Cs1 Hg1 Te3 Tm1(011) slab [Cmcm], from the bulk band edges / ML-HSE06 (remark: 4f levels left out) / E$_{vac}$ − E$_{VBM}$: 4.9 eV
F-43m ZnTe(110) on Cmcm AgCuS(110), fit 2 / ML-r²SCAN+rVV10 with HSE06 band edges / E$_v$(film) - E$_v$(substrate): -0.3 eV
Ba1 Ca1 Ga1 Sr2 [P4/mmm] / ML-r2SCAN / incompressibility: 18 GPa
Ag1 Cs3 Te1 [P4/nmm] / ML-r²SCAN+rVV10 / estimated E$_g$: 1.4 eV
cubic Ge(110) on C11b TaNi$_2$(001) / ML-r²SCAN+rVV10 (remark: this method failed a lab check) / interfacial work of separation: 3.2 J/m^2
silicon(IV) sulfide (SiS$_2$) [I$\bar{4}$2d], $\mathrm{F_{S}}$ / ML-HSE06 (remark: further charges may be stable) / acceptor level (0/-1) above E$_v$: 2.9 eV
Ag1 Au1 Ba4(110) slab [C2/c] / ML-r2SCAN / E$_{surf}$: 0.4 J/m^2
face-centered cubic Pd(100) on cubic LaMg(110) / ML-r²SCAN+rVV10 (remark: this method failed a lab check) / interfacial work of separation: 4.2 J/m^2
B4 Hf3 N1 [P6$_3$/mmc] / ML-PBEsol / room-temperature resistivity: 12 uOhm cm
CdSe/Cd$_{0.6875}$Mg$_{0.3125}$Se interface, strained to GaSb (001) / ML-HSE06 + spin-orbit coupling (remark: this method failed a lab check) / E$_c$(second layer) - E$_c$(first layer): 0.4 eV
amorphous Si$_{0.64}$Al$_{0.24}$Nb$_{0.12}$O$_{0.37}$N$_{1.05}$ / ML-r²SCAN with HSE06's shift (remark: a learned potential made the glass; this method failed a lab check) / estimated E$_g$ (Tauc): 3.5 eV
As3 Ba4 F4 Mg4 Sb1 [P4mm], $\mathrm{Fe_{Mg}}$, in the growth that favours it most / ML-r²SCAN with HSE06 band edges (remark: further charges may be stable) / defect formation energy with E$_F$ halfway between the VBM and CBM: 0.6 eV
Al2 Ir1 Rh1 [P4/mmm] / ML-r2SCAN / estimated E$_g$: 0.0 eV
ordered LaMo$_{0.5}$W$_{0.5}$N$_3$ [R3c], at 300 K / ML-r2SCAN / k$_L$ (no isotope scattering): 5 W/(m·K)
Mg2AlSbSe2 [P63mc], (10-10) surface / ML-r²SCAN+rVV10 / E$_{surf}$: 0.6 J/m^2
Bi1 Ga3 O4 [P$\bar{3}$m1] / ML-r2SCAN / ΔH$_f$: -1.6 eV/atom